However they are worded, all statements below give machine-learned estimates of the named method's results, not calculations or measurements. Some random noise has been added.

Result for SiGe, ordered as zinc blende (the real alloy is random) containing S on the Si sublattice and one P atom in place of a host Si atom as nearest neighbours (remark: all defects neutral), surrogate HSE06 level, pair binding energy: about 0.51 eV.
For the nearest-neighbour configuration of Sc at a site normally held by Ge and the O_i defect in SiGe (F-43m), the neutral-state binding energy at the surrogate HSE06 level of theory is 1.4 eV.
Our surrogate HSE06 estimate of the neutral binding energy (referenced to the two isolated neutral defects, positive if pairing is favoured) for one Li atom in an interstitial position and the Si vacancy side by side in zircon, ZrSiO4 is about 6.7 eV.
Our surrogate HSE06 estimate of the defect binding energy (pair and separate parts all uncharged, positive means bound) for the nearest-neighbour configuration of an extra Ru atom on the monolayer and the Cl_Se substitutional defect in monolayer MoSe2 is 2.2 eV.
Surrogate r2SCAN | Be at a site normally held by Si at the Si(001) face beneath a layer of amorphous Ba0.8La0.2O1.1 (remark: an idealized interface; a learned potential made the glass) | best-site segregation energy | -1.94 eV
Within surrogate r2SCAN, the segregation energy (energy change on moving the dopant from inside the semiconductor to its most stable interface site) for W at an interstitial site at the interface of Si(111) with an overlayer of ZrIr3 (relaxed from COD 1523584) (remark: an idealized interface) comes to about -2.9 eV.
Surrogate HSE06 predicts the neutral binding energy (referenced to the two isolated neutral defects, positive if pairing is favoured) for GaSb with O at an interstitial site sitting right next to Si substituting for Ga to be 1.32 eV.
The table lists the surrogate HSE06 binding energy for SiGe, ordered as zinc blende (the real alloy is random) with interstitial S sitting right next to the Ta-on-Si substitution (remark: all defects neutral) as 2.2 eV.
Evaluating the overall binding energy for the Al3BeV cluster in germanium (remark: all defects neutral) with surrogate HSE06 gives 1.98 eV.
Surrogate r2SCAN | the N interstitial at the plane of contact between LaB6 and Si(111) (remark: an idealized interface) | interfacial dopant segregation energy | -2.0 eV
Applied to Ru at a site normally held by Ge and N at a site normally held by Ge on neighbouring sites in SiGe (F-43m) (remark: all defects neutral), surrogate HSE06 gives the binding energy as 1.4 eV.
With exchange and correlation described by surrogate HSE06, the association energy (energy released on pairing, with all species neutral) for Y at a site normally held by Ge in the first coordination shell of substitutional Ta on the Si site in SiGe is 3.15 eV.
In the case of the defect in Ge made by adding Fe at an interstitial site to a complex of one vacancy and four Sb on adjoining lattice sites, the neutral-interstitial binding energy from surrogate HSE06 is about 2.09 eV.
With surrogate r2SCAN, the dopant segregation energy (best interface site relative to the semiconductor interior, negative if the interface is preferred) for interstitial Cl at the interface between La5Si3 and Si(001) (remark: an idealized interface) is -5.1 eV.
